SrAl3Ge2 in P4/nmm, (001) surface
functional: ML-r²SCAN
workfunction: 2.27 eV

MgMo2Ge3 in P3212, (11-20) face
functional: ML-r²SCAN
workfunction: 4.26 eV

thorium in I4/mmm, (112) face
functional: ML-r²SCAN
workfunction: 3.40 eV

Al4PdHo in F-43m, (110) face
functional: ML-r²SCAN
workfunction: 4.11 eV

InCo3B in Pm-3m, (210) face
functional: ML-r²SCAN
workfunction: 4.48 eV

SrF4PbGe2Al2 in P4/mmm, (001) face
functional: ML-r²SCAN
workfunction: 3.26 eV

CoAl3C3 in P63/mmc, (0001) surface
functional: ML-r²SCAN
workfunction: 3.83 eV

CaMgZr3As6 in P21212, (101) surface
functional: ML-r²SCAN
workfunction: 4.31 eV

Ga2Sr5Sb in I4/mcm, (100) face
functional: ML-r²SCAN
workfunction: 2.60 eV

Hf8Zn4Ni3Ag in Pbcm, (100) surface
functional: ML-r2SCAN+rVV10
workfunction: 4.15 eV

OsSb in P63/mmc, (10-10) face
functional: ML-r²SCAN
workfunction: 4.69 eV

Hf2AsBi in P63/mmc, (10-12) face
functional: ML-r²SCAN
workfunction: 3.62 eV

RhW2Pt in Fm-3m, (221) face
functional: ML-GGA-PBEsol
workfunction: 4.78 eV

TiSc4C4 in R-3m, (10-14) face
functional: ML-DFT-LDA
workfunction: 3.62 eV

MoSrB3 in Cmcm, (001) surface
functional: ML-r²SCAN
workfunction: 2.84 eV

YCaBa2Te4 in P2/m, (001) face
functional: ML-r2SCAN+rVV10
workfunction: 2.25 eV

InCu2Te3 in Cc, (010) face
functional: ML-r2SCAN+rVV10
workfunction: 5.15 eV

Sc6N5 in C2/m, (021) surface
functional: ML-DFT-LDA
workfunction: 3.03 eV

HfS5 in P63/mmc, (10-10) face
functional: ML-r²SCAN
workfunction: 5.40 eV

Ru3WZr2 in R-3m, (01-12) face
functional: ML-r²SCAN
workfunction: 3.97 eV

Au11Cu6Sr5 in Cmmm, (010) face
functional: ML-r²SCAN
workfunction: 3.68 eV

NbNiP in Pnma, (001) surface
functional: ML-r²SCAN
workfunction: 4.28 eV

Ru2Mn in Cmcm, (011) face
functional: ML-r²SCAN
workfunction: 4.43 eV

V9Ga3O2 in P-3m1, (0001) surface
functional: ML-r²SCAN
workfunction: 4.59 eV